Approximate values: calculated results with some random noise added.

Approximate HSE06 + SOC CBM of the second layer relative to the first layer for an InGaSb (62.5% In)/In0.3125Al0.4375Ga0.25Sb heterostructure, coherently strained to (001)-oriented In0.375Ga0.625Sb: 0.4 eV.
For interstitial He diffusion in O1 Zn1 (q = 0), the approximate r²SCAN three-dimensional diffusion barrier (upper limit) is about 1.3 eV.
With the approximate r²SCAN functional, the ΔEm ([0 1 0] direction) for Mg migration by the vacancy mechanism in NiSi (Pnma, orthorhombic, on Ni's site, paired with a vacancy of Ni) (remark: 2 of the search's elastic bands or relaxations gave no result, which could hide a lower path) works out to 2.58 eV.
Approximate r2SCAN+rVV10 with HSE06 band edges VBM of the film relative to the substrate for an orthorhombic MgTe2O5(010)/rhombohedral InSe(0001) junction: about -0.50 eV.
With approximate HSE, the binding energy (neutral pair from neutral constituents, positive means attraction) for H(i)–Ca(Al) in corundum (Al2O3) is 6.05 eV.
The approximate r²SCAN E_rel (lowest found at r = 3.41 Å, q = +2, zero at the nearest pair) for Hf(Al)–F(O) in theta-Al2O3 is -0.50 eV.
In the case of Be in place of Ge or Si at the interface of Ge on Si(001) (1.69×10¹⁴ per cm²), the ΔE_seg (bulk Si → interface) from approximate r²SCAN is -1.09 eV.
Note that the approximate r²SCAN vacancy–solute binding energy (positive values indicate attraction) for the W–vacancy pair moving on the Ru sublattice in Ru is about 0.06 eV.
The approximate r2SCAN+rVV10 with HSE06 band edges data give the VBM of the film relative to the substrate for a zircon-type GdVO4(110)/tetragonal Si3Ge(210) [diamond structure (310)] junction (remark: 4f levels left out) as about -3.8 eV.
In the case of Ge(Al)–Ge(Al) in Al1 N1, the metastable (+/2+) thermodynamic transition level above the valence band edge from approximate HSE is about 5.0 eV.
For the binding energy (Ga(Si)⁻ + P(Si)⁺ ⇌ (Ga(Si)–P(Si))⁰, positive means attraction) of P(Si)–Ga(Si) in zincblende Si0.5Ge0.5 (F-43m, long-range-ordered alloy) (remark: Ga_Si–P_Si(0) can rearrange into a lower defect; P_Si(+1) can rearrange into a lower defect), approximate HSE yields 0.07 eV.
The approximate r2SCAN with HSE06 band edges functional places the p-type Schottky barrier for the Mo2N–Si(111) interface (remark: this method failed its lab check) at about 0.64 eV.
The approximate r2SCAN+rVV10 with HSE06 band edges value of the VBM of the bottom layer relative to the top layer for the 2D heterostructure MoTe2/InSe (remark: this method failed a lab check: barrier for holes) is -1.6 eV.
For substitutional As on Si site 3 of plane 4, with 4 Si nearest neighbors, in wide sample 1 of an amorphous Ti0.50Si0.50 contact to Si, the change in electron Schottky barrier height expected from approximate r2SCAN (VASP, relaxed) is about -0.14 eV.
If you need the CBM of the second layer relative to the first layer for an In0.3125Al0.3125Ga0.375Sb/GaSb heterostructure, coherently strained to (001)-oriented GaSb, approximate HSE06 + SOC gives -0.51 eV.
